Predictions of a model fitted to DFT (not calculations):

| formula | symmetry | system | method | remark | result |
|---|---|---|---|---|---|
| Sr5Sn2N6 | C2/c | neutral vacancy on the N sublattice, N-rich chemical potentials | ML-r2SCAN | - | E_f 0.79 eV |
| a-As6Se77Te17 | - | - | ML-r2SCAN+rVV10 | a learned potential made the glass | material density 4.57 g/cm3 |
| CsYMnTe3 | Cmcm | vacancy on the Cs sublattice | ML-r2SCAN+rVV10 with HSE06 band edges | further charges may be stable | trap level Et − Ev (0/−1) 0.19 eV |
| BaTa6O16 | Amm2 | - | ML-r2SCANh | - | high-frequency relative permittivity 4.81 |